# A fitted model's guesses for known or invented materials

We ran ML-r²SCAN+rVV10 on MgF$_{2}$(110) (P4$_{2}$/mnm)/SrMoO$_{4}$(101) (I4$_{1}$/a) (remark: this method failed a lab check) and found that its work of separation is 0.66 J/m². We ran ML-r²SCAN+rVV10 on R-3m NaInSe2(10-14) on Fm-3m PbSe(110) (remark: this method failed a lab check) and found that its work of separation is 0.49 J/m². When TiSi$_{2}$(111) (Fddd)/ErNiSb(110) (F-43m) is calculated with ML-r²SCAN+rVV10 (remark: this method failed a lab check), the work of separation is 2.11 J/m². We ran ML-r²SCAN+rVV10 on Cu$_{2}$GeS$_{3}$(010) (Cc)/Ge(110) (Fd-3m) (remark: this method failed a lab check) and found that its work of separation is 1.66 J/m². We ran ML-r²SCAN+rVV10 on TiSi(110) (Pnma)/LiGa(110) (Fd-3m) (remark: this method failed a lab check) and found that its work of separation is 1.87 J/m². We ran ML-r²SCAN+rVV10 on Fm-3m Pd(100) on P42/mnm SnO2(101), fit 2 (remark: this method failed a lab check) and found that its work of separation is 2.01 J/m². We ran ML-r²SCAN+rVV10 on I41/amd Zr9S2(110) on Immm Sr2PdO3(001) (remark: this method failed a lab check) and found that its work of separation is 2.53 J/m². When Fm-3m PaN(111) on P4/mmm MnGa(101), fit 2 is calculated with ML-r²SCAN+rVV10 (remark: this method failed a lab check), the work of separation is 3.18 J/m². When Cr$_{2}$O$_{3}$(01-12) (R-3c)/HfSe$_{3}$(10-1) (P2$_{1}$/m), fit 2 is calculated with ML-r²SCAN+rVV10 (remark: this method failed a lab check), the work of separation is 0.61 J/m². We ran ML-r²SCAN+rVV10 on YVO$_{4}$(100) (I4$_{1}$/amd)/InGaN$_{2}$(100) (Pmc2$_{1}$) [wurtzite (11-20)] (remark: this method failed a lab check) and found that its work of separation is 1.22 J/m². When KBr(100) (Fm-3m)/AlAsO$_{4}$(01-12) (P3$_{1}$21), fit 2 is calculated with ML-r²SCAN+rVV10 (remark: this method failed a lab check), the work of separation is 0.63 J/m². When CaGeN$_{2}$(110) (I-42d)/CoSb$_{3}$(110) (Im-3) is calculated with ML-r²SCAN+rVV10 (remark: this method failed a lab check), the work of separation is 1.46 J/m².